Learned estimates of DFT results for possibly hypothetical materials

Q: What does ML-r2SCAN+rVV10 give for Sr6LaMg4Sb10 (I4mm)?
A: The density of states at the Fermi energy is 0.176 per eV per atom.

Task: estimate the ML-r²SCAN result for orthorhombic Ti₅MgCo₆ (Immm).
Answer: density of states at the Fermi energy 0.389 per eV per atom

Task: estimate the ML-r²SCAN result for cubic HoCo₂Ga₂ (I4̄3m).
Answer: density of states at the Fermi energy 0.589 per eV per atom

Task: estimate the ML-r2SCAN+rVV10 result for monoclinic VPtIn₄ (P2₁/c).
Answer: density of states at the Fermi energy 0.383 per eV per atom

Q: What does ML-r2SCAN+rVV10 give for hexagonal SnTaTe₂ (P6̄m2)?
A: The density of states at the Fermi energy is 0.443 per eV per atom.

Task: estimate the ML-r²SCAN result for orthorhombic La₃Ru₃Ge₂ (Cmcm).
Answer: density of states at the Fermi energy 0.531 per eV per atom

Q: What does ML-r²SCAN give for orthorhombic Y₂IrSb (Amm2)?
A: The density of states at the Fermi energy is 0.331 per eV per atom.

Task: estimate the ML-r²SCAN result for tetragonal ScFe₂Sb (P4/mmm).
Answer: density of states at the Fermi energy 0.594 per eV per atom

Q: What does ML-r²SCAN give for hexagonal Ti₂GaMoPtAu (P6₃/mmc)?
A: The density of states at the Fermi energy is 0.624 per eV per atom.

Task: estimate the ML-r²SCAN result for orthorhombic ScPt₅ (Cmmm).
Answer: density of states at the Fermi energy 0.82 per eV per atom

Task: estimate the ML-r2SCAN+rVV10 result for Ga4GeAs3 (Amm2).
Answer: density of states at the Fermi energy 0.196 per eV per atom

Q: What does ML-r²SCAN give for monoclinic AlIn₂SnAu₈ (C2/m)?
A: The density of states at the Fermi energy is 0.316 per eV per atom.

Q: What does ML-r²SCAN give for triclinic MgAl₅ (P1)?
A: The density of states at the Fermi energy is 0.387 per eV per atom.

Task: estimate the ML-r²SCAN result for rhombohedral Nb₂CrMo₂ (R3̄m).
Answer: density of states at the Fermi energy 0.523 per eV per atom

Q: What does ML-r²SCAN give for tetragonal Ca₂PtCuN (P4/mmm)?
A: The density of states at the Fermi energy is 0.090 per eV per atom.

Task: estimate the ML-r²SCAN result for orthorhombic Cu₅Si₂ (Pmmn).
Answer: density of states at the Fermi energy 0.274 per eV per atom

Q: What does ML-r²SCAN give for Nd3CrCo4Ge4B (C2221)?
A: The density of states at the Fermi energy is 0.461 per eV per atom.

Task: estimate the ML-r²SCAN result for tetragonal LaNi₉Pt₂ (I4₁/amd).
Answer: density of states at the Fermi energy 1.00 per eV per atom

Q: What does ML-r²SCAN give for monoclinic Mg₁₇AuAl₁₁ (P2₁/m)?
A: The density of states at the Fermi energy is 0.332 per eV per atom.

Task: estimate the ML-r²SCAN result for Zr5AlCo6 (Cmmm).
Answer: density of states at the Fermi energy 0.387 per eV per atom

Q: What does ML-r²SCAN give for tetragonal LaCr₂N₂ (I4/mmm)?
A: The density of states at the Fermi energy is 0.369 per eV per atom.

Q: What does ML-r²SCAN give for tetragonal Zr₂PdNiCu₂In₂ (P4̄m2)?
A: The density of states at the Fermi energy is 0.370 per eV per atom.

Q: What does ML-r²SCAN give for cubic Zr₃NbAs₄ (Pm3̄m)?
A: The density of states at the Fermi energy is 0.494 per eV per atom.

Q: What does ML-r²SCAN give for rhombohedral Tl₂Hg₂Te₃ (R3̄m)?
A: The density of states at the Fermi energy is 0.087 per eV per atom.

Task: estimate the ML-r²SCAN result for tetragonal Zr₆C₂In (P4₂/mnm).
Answer: density of states at the Fermi energy 0.644 per eV per atom

Task: estimate the ML-r²SCAN result for tetragonal Zr₂Ti₃Si₄ (P4₁2₁2).
Answer: density of states at the Fermi energy 0.566 per eV per atom

Q: What does ML-r²SCAN give for monoclinic NiPdMn₄ (P2₁/c)?
A: The density of states at the Fermi energy is 0.410 per eV per atom.

Task: estimate the ML-r²SCAN result for Y9Cd2Ga2Cu4Sb (Pmma).
Answer: density of states at the Fermi energy 0.621 per eV per atom

Task: estimate the ML-r²SCAN result for tetragonal Sc₈Ta₄Ni₃Ge₉ (I4̄m2).
Answer: density of states at the Fermi energy 0.468 per eV per atom

Q: What does ML-r²SCAN give for monoclinic La₃PtSn₂ (C2/c)?
A: The density of states at the Fermi energy is 0.545 per eV per atom.

Task: estimate the ML-r²SCAN result for tetragonal Ca₂V₄In₈Ag₂Pd₃ (P4mm).
Answer: density of states at the Fermi energy 0.408 per eV per atom

Q: What does ML-r²SCAN give for Sc2RuGe (P4/mmm)?
A: The density of states at the Fermi energy is 0.328 per eV per atom.